Machine-learning estimates, not calculations

TiGa3(001)/ScPt(110) junction by surrogate r2SCAN+rVV10 => work per unit area to separate the interface into two free surfaces 2.68 J/m^2
TiN(100)/BaF2(110) junction by surrogate r2SCAN+rVV10 (remark: this method failed a lab check: work of separation) => work per unit area to separate the interface into two free surfaces 0.64 J/m^2
P-6m2 LiPd(0001) on Pm-3m LaB6(111) by surrogate r2SCAN+rVV10 => work per unit area to separate the interface into two free surfaces 2.16 J/m^2
Ca(100)/Ti5Al2C3(0001) junction by surrogate r2SCAN+rVV10 => work per unit area to separate the interface into two free surfaces 1.94 J/m^2